# A fitted model's guesses (not simulated directly)

Crystal, Theory, Remark, Result
PbTi0.25Sn0.75O3/SrTi0.5Hf0.5O3 heterojunction grown on LaInO3(001), an ML model of a dielectric-dependent hybrid + spin-orbit coupling, this method failed a lab check, barrier height for holes going from PbSn0.75Ti0.25O3 to SrHf0.5Ti0.5O3 0.65 eV
PbGe0.75Ti0.25O3/LaAlO3 heterojunction grown on SrTiO3(001), an ML model of a dielectric-dependent hybrid + spin-orbit coupling, this method failed a lab check, barrier height for holes going from PbTi0.25Ge0.75O3 to LaAlO3 0.93 eV
NaSbO3/KTaO3 heterojunction grown on BaSnO3(001), an ML model of a dielectric-dependent hybrid + spin-orbit coupling, this method failed a lab check, barrier height for holes going from NaSbO3 to KTaO3 -0.28 eV
β-Ga1.75In0.25O3/β-Sc2Zn3 heterojunction grown on β-Al1.5In0.5O3(010), an ML model of a dielectric-dependent hybrid + spin-orbit coupling, this method failed a lab check, barrier height for holes going from β-In0.25Ga1.75O3 to β-Sc2Zn3 -0.23 eV
β-Al0.25In0.25Ga1.5O3/β-AlGa0.75In0.25O3 heterojunction grown on β-Al0.75Ga1.25O3(001), an ML model of a dielectric-dependent hybrid + spin-orbit coupling, this method failed a lab check, barrier height for holes going from β-Al0.25In0.25Ga1.5O3 to β-AlIn0.25Ga0.75O3 0.16 eV
Sr0.5Ba0.5TiO3/La0.5Bi0.5Al0.5Ga0.5O3 heterojunction grown on La0.5Bi0.5GaO3(001), an ML model of a dielectric-dependent hybrid + spin-orbit coupling, this method failed a lab check, barrier height for holes going from Ba0.5Sr0.5TiO3 to La0.5Bi0.5Al0.5Ga0.5O3 -0.19 eV
K0.5Na0.5Ta0.75Nb0.25O3/CaZrO3 heterojunction grown on SrTiO3(001), an ML model of a dielectric-dependent hybrid + spin-orbit coupling, this method failed a lab check, barrier height for holes going from K0.5Na0.5Ta0.75Nb0.25O3 to CaZrO3 0.18 eV
KNb0.5Ta0.5O3/Pb0.5Ba0.5TiO3 heterojunction grown on LSAT(001), an ML model of a dielectric-dependent hybrid + spin-orbit coupling, this method failed a lab check, barrier height for holes going from KTa0.5Nb0.5O3 to Ba0.5Pb0.5TiO3 -1.27 eV
La0.5Bi0.5Al0.25Sc0.75O3/Ba0.5Sr0.5Sn0.5Ti0.5O3 heterojunction grown on Ca0.5Pb0.5Zr0.5Ge0.5O3(001), an ML model of a dielectric-dependent hybrid + spin-orbit coupling, this method failed a lab check, barrier height for holes going from La0.5Bi0.5Al0.25Sc0.75O3 to Ba0.5Sr0.5Sn0.5Ti0.5O3 1.20 eV
β-AlGa0.75In0.25O3/β-Al1.5In0.25Ga0.25O3 heterojunction grown on β-Al0.25In0.25Ga1.5O3(010), an ML model of a dielectric-dependent hybrid + spin-orbit coupling, this method failed a lab check, barrier height for holes going from β-AlIn0.25Ga0.75O3 to β-Al1.5In0.25Ga0.25O3 0.12 eV
β-Ga2O3/β-Al0.75In0.5Ga0.75O3 heterojunction grown on β-Al0.5Ga1.5O3(001), an ML model of a dielectric-dependent hybrid + spin-orbit coupling, this method failed a lab check, barrier height for holes going from β-Ga2O3 to β-Al0.75In0.5Ga0.75O3 -0.18 eV
PbSn0.25Zr0.75O3/PbHfO3 heterojunction grown on La0.5Y0.5ScO3(001), an ML model of a dielectric-dependent hybrid + spin-orbit coupling, this method failed a lab check, barrier height for holes going from PbZr0.75Sn0.25O3 to PbHfO3 -0.08 eV
KTaO3/NaTa0.5Sb0.5O3 on La0.5Y0.5Ga0.25Sc0.75O3(001), an ML model of a dielectric-dependent hybrid + spin-orbit coupling, this method failed a lab check, barrier height for holes going from KTaO3 to NaTa0.5Sb0.5O3 0.34 eV
β-Ga0.75Al1.25O3/β-Ga1.25Al0.75O3 heterojunction grown on β-AlGaO3(−201), an ML model of a dielectric-dependent hybrid + spin-orbit coupling, this method failed a lab check, barrier height for holes going from β-Al1.25Ga0.75O3 to β-Al0.75Ga1.25O3 -0.18 eV
KNbO3/CaZrO3 on PbZrO3(001), an ML model of a dielectric-dependent hybrid + spin-orbit coupling, this method failed a lab check, barrier height for holes going from KNbO3 to CaZrO3 0.76 eV
β-Ga0.75Al1.25O3/β-Ga2O3 heterojunction grown on β-Al1.25In0.5Ga0.25O3(−201), an ML model of a dielectric-dependent hybrid + spin-orbit coupling, this method failed a lab check, barrier height for holes going from β-Al1.25Ga0.75O3 to β-Ga2O3 -0.26 eV